Within ML-DFT (r2SCAN), BaScSn2Si (I4mm) is found to have an unscreened plasma frequency of 3.55 eV. Within ML-DFT (r2SCAN), Au5Sn4Sb (R-3m) is found to have an unscreened plasma frequency of 8.42 eV. TmCr4Ge2 (Pnnm) was studied in ML-DFT (r2SCAN), where its unscreened plasma frequency equals 1.71 eV. ScZrRb (I4/mmm) was studied in ML-DFT (r2SCAN), where its unscreened plasma frequency equals 2.12 eV. Within an ML model of the bands' velocities (r2SCAN, with PBEsol's spin-orbit correction), Ti2ScZn (P4/mmm) is found to have a ħω_p (r²SCAN) of 2.41 eV. Within ML-DFT (r2SCAN), Mn3Ga (Pm-3m) is found to have an unscreened plasma frequency of 3.60 eV. ZrAl3Zn7Pt9 (R-3m) was studied in ML-DFT (r2SCAN), where its unscreened plasma frequency equals 4.65 eV. Within ML-DFT (r2SCAN), Cu3AlTe2 (P63/mmc) is found to have a ħω_p (r²SCAN) of 3.21 eV. TeMg3Pd8 (R3m) was studied in ML-DFT (r2SCAN), where its unscreened plasma frequency equals 3.49 eV. Within ML-DFT (r2SCAN), Sr4Ca2Al3PtRh14 (P3m1) is found to have an unscreened plasma frequency of 2.91 eV. Ti3FePt2In2Al (Amm2) was studied in ML-DFT (r2SCAN), where its unscreened plasma frequency equals 1.57 eV. Zr4PdSi (P42/mcm) was studied in ML-DFT (r2SCAN), where its unscreened plasma frequency equals 2.85 eV.